* PtScTe₃W₄Zr₂ (P6₃/mmc, hexagonal): ML-r²SCAN+rVV10 formation energy -0.47 eV per atom
* Ca₁₆MnO₄₈Sn₁₅ (P1̄, triclinic): ML-r2SCAN formation energy -2.49 eV per atom
* CoCuPtTi (F4̄3m, cubic): ML-r2SCAN formation energy -0.46 eV per atom
* CoP₃Te (Cc, monoclinic): ML-r2SCAN formation energy -0.17 eV per atom